Wherever a method is named below, the value is a machine-learned estimate of what it would give, not a calculation or measurement. Some random noise has been added.

Applied to a substitutional Te atom located at the Si(001)/a-La₂O₃ boundary (remark: an idealized interface; a learned potential made the glass), estimated r2SCAN gives the segregation energy (final minus initial energy as the dopant leaves the semiconductor interior for the best interface site) as about 0.2 eV.
Evaluating the segregation energy (minimum dopant energy over interface sites minus its energy within the semiconductor) for one Pt atom in an interstitial position at the interface between a-B₀.₉Hf₀.₁O₁.₅₅ and Si(001) (remark: an idealized interface; a learned potential made the glass) with estimated r2SCAN gives -0.7 eV.
Estimated r2SCAN | Sn on Si(001) with substitutional B on the Si site at the interface (remark: an idealized interface) | segregation energy per dopant atom | -0.5 eV
In the estimated r2SCAN description of Pd at an interstitial site at the plane of contact between Ru and Ge(001) (remark: an idealized interface), the segregation energy (energy change on moving the dopant from inside the semiconductor to its most stable interface site) is -1.82 eV.
Result for the YS/Si(111) interface with an extra Hf atom between lattice sites (remark: an idealized interface), estimated r2SCAN level, interfacial segregation energy (energy at the preferred interface site, taking the semiconductor interior as zero): about -2.57 eV.
The predicted segregation energy (best interface site versus semiconductor bulk, negative values favour pile-up) for a single C atom replacing Ge at the interface that Ge(001) forms with Zn (remark: an idealized interface), using estimated r2SCAN, is about -0.6 eV.
